# Approximate values from a learned model for materials that may not exist (not first-principles results)

formula, space group, functional, shear modulus [GPa]
Ca3Ti2Zn12Ga9, P63/mmc, ML-r²SCAN, 49
W₂Cr, "I4/mmm, No. 139", ML-r²SCAN, 144
SrCaY3In8Cu13, Immm, ML-r²SCAN, 40.6
HfNb₂Pd, "P4mm, No. 99", ML-r²SCAN, 49.0
Si₂ON₂, "Imm2, No. 44", ML-r²SCAN, 98
Ra₂AcIrO₆, "C2/m, No. 12", ML-GGA-PBEsol, 33.6
Te₇As₂P₂, "Imm2, No. 44", ML-r²SCAN, 8.4
KLa₅V₂O₁₃, "C2/m, No. 12", ML-r²SCAN, 39.6
ZnP₂Se₄, "P-1, No. 2", ML-GGA-PBEsol, 11.9
Hf₈ZnCuNi₃Ir₃, "Pm, No. 6", ML-r²SCAN, 52
TmHfN₂, "P6₃/mmc, No. 194", ML-r²SCAN, 156
CdInAg6Sn4, P63mc, ML-r2SCAN+rVV10, 18.8
Sc₂SnS₄, "Cmcm, No. 63", ML-r²SCAN, 34.7
sylvanite (AgAuTe₄), -, ML-r²SCAN, 18.1
KZn₄As₃, "R-3m, No. 166", ML-r2SCAN+rVV10, 29.8
Hf₃Ti₂Zn₄Co₃, "P4/mmm, No. 123", ML-r²SCAN, 63
Na3PtIn3O8, C2/m, ML-r²SCAN, 50
Mg5Ga, Amm2, ML-r²SCAN, 19.3
Sr₄Cu₂Pd₇Pt, "P4mm, No. 99", ML-r²SCAN, 31.1
VTi₃Te₈, "P-6m2, No. 187", ML-r2SCAN+rVV10, 17.2
Ni₂AuSn, "Fm-3m, No. 225", ML-r²SCAN, 29.4
WTe₂O₇, "Pa-3, No. 205", ML-r²SCAN, 23.9
Ti₄Fe₇Si, "P-3m1, No. 164", ML-r²SCAN, 98
LiMgAl, "P6₃/mmc, No. 194", ML-r²SCAN, 30.8
Zr₁₀Sn₃C₃, "P-62m, No. 189", ML-r2SCAN+rVV10, 82
Bi₂VO₅, "C2/c, No. 15", ML-r2SCAN+U, 28.2
La3AsO6, R-3, ML-r²SCAN, 34.3
melilite-type Pb₂ZnSi₂O₇, -, ML-r2SCAN+rVV10, 38.1
Y₂Pt₂O₇, "Fd-3m, No. 227", ML-r2SCAN+rVV10, 105
Al₁₂FePd₃, "Aem2, No. 39", ML-r²SCAN, 59
Co₉Al, "P4/m, No. 83", ML-r²SCAN, 87
Ca₂NbO₃N, "Cmc2₁, No. 36", ML-r²SCAN, 53